| crystal | symmetry | theory | result |
|---|---|---|---|
| Al8Fe3Ru4Pt | P63mc | ML-DFT (r2SCAN) | magnetisation μ_0M 0.003 T |
| Rb5KI6 | C2/m | ML-r²SCAN + SOC | energy separation of the spin-split valence bands 0.00 meV |